Estimates, from a fitted model

compound | ML-estimated phonon thermal conductivity [W/(m K)]
ZnTl2SiTe4: 0.40
SrP2Cu2: 3.1
Sc5AlGe2Se3S4: 4.3
Na5ZrP3: 1.5
Be5Si0.83P0.17In2: 6.4
Cu0.004Ag0.006Bi2Se3: 0.9
Ba3SbAs: 0.75
BGeOs2 (Fm-3m, no. 225): 9